Within ML-r2SCAN with HSE06's shift, non-crystalline Al–Nb–O (33.6 at.% Al, 4.6 at.% Nb and 61.8 at.% O) (remark: a learned potential made the glass; this method failed a lab check) is found to have an estimated optical gap E_opt from Tauc extrapolation of 4.49 eV.
KYTiS₄ (P2₁/m) was studied in ML-DFT-HSE06, where its estimated electronic band gap equals 2.84 eV.
Within ML-r2SCAN+rVV10 with HSE06 band edges, the Cmce KO(110)/F4̄3m BAs(110) heterojunction is found to have a valence-band offset (film minus the substrate) of -1.08 eV.
Within ML-DFT-r2SCAN, Sc₂Pb₃N₄ (P2₁/m) is found to have an estimated electronic band gap of 0.34 eV.
Within ML-DFT-r2SCAN, amorphous Sn50Zn32As18 oxide (remark: a learned potential made the glass) is found to have a static dielectric constant of 13.6.
Within ML-DFT-HSE06, the (100) surface of Ga8Si3SnS12 (Fmmm) (from the bulk band edges) is found to have a valence band maximum below the vacuum level of 5.51 eV.
Within ML-DFT-r2SCAN, ZrSc₆Cu₇Si₇ (P4/mmm) is found to have a bulk modulus B of 121 GPa.
Within ML-DFT-r2SCAN, amorphous Sn46Mg32Ge15In7 oxide (remark: a learned potential made the glass) is found to have a static dielectric constant of 12.8.
Within ML-r2SCAN+rVV10 with HSE06 band edges, a Fm3̄m Ir₂P(110) contact on R3̄m KDyS₂(0001) (remark: this method failed a lab check; 4f levels left out) is found to have an n-type barrier height of 2.93 eV.
Within ML-DFT-r2SCAN, PdRuO₂ (P2₁/m) is found to have a bulk modulus B of 187 GPa.
GaAs/GaAs0.3125P0.6875 on Al0.4375Ga0.5625As(001) was studied in ML-HSE06 + SOC (remark: this method failed a lab check), where its conduction-band offset (second layer minus the first layer) equals 0.18 eV.
a-SiO₂/a-HfO₂ (oxide layer: 75% La + 25% Ca) was studied in ML-DFT-r2SCAN (remark: a learned potential made the glass; this method failed a lab check; the HfO2 is largely crystalline), where its shift in threshold voltage equals -0.736 V.
Within ML-r2SCAN+rVV10 with HSE06 band edges, a Pb(100) contact to 1L ZrS₃ (remark: this method failed a lab check) is found to have an n-type barrier height of 0.08 eV.
AgAu₂GeTe₄ (I4̄2m) was studied in ML-DFT-r2SCAN, where its enthalpy of formation equals -0.04 eV per atom.
Within ML-DFT-r2SCAN, HgNb₂O₆ (Pbcn) is found to have a me* of 2.14 m_e.
Within ML-DFT-r2SCAN, Ag₂HfTeO₆ (R3) is found to have a high-frequency dielectric constant of 4.38.
bismuth metasilicate (Pnma) was studied in ML-DFT-r2SCAN, where its high-frequency dielectric constant equals 4.62.
Within ML-r2SCAN+rVV10, Sn-terminated 211 MAX-type Ti₂SnC(0001) with a Be(0001) overlayer (remark: this method failed a lab check) is found to have an interfacial work of separation of 1.84 J/m2.
Within ML-DFT-r2SCAN, Cs₂AlTi₂BO₈ (Pna2₁) is found to have a high-frequency dielectric constant of 3.06.
YMoN₃ (P2₁/m) was studied in ML-DFT-r2SCAN, where its ε(0) equals 19.6.
non-crystalline AsTeSe (atomic ratio As:Te:Se = 42:13:45) was studied in ML-DFT-HSE06 (remark: a learned potential made the glass), where its estimated Eg excluding tail states equals 1.92 eV.
the LaC₂–ZnSe(001) interface was studied in ML-r2SCAN with HSE06 band edges (remark: this method failed a lab check), where its n-type barrier height equals 0.37 eV.
CaFeC2 (P4/nmm) was studied in ML-DFT-r2SCAN, where its shear modulus G equals 56 GPa.
CoMnY₂Se₆ (R3) was studied in ML-DFT-r2SCAN, where its plasma frequency ωp equals 1.03 eV.